Calculated results with some random noise added

{"compound": "cubic O3Y2", "space_group": "No. 206", "system": "Ca–Si complex (Ca_Y–Si_Y)", "method": "approximate HSE06", "trap level Et − Ev (2-/0) [eV]": 4.97}
{"compound": "theta-Al2O3", "space_group": "C2/m", "system": "N on O's site next to N on O's site", "method": "approximate HSE06", "trap level Et − Ev (0/2+) [eV]": 1.3}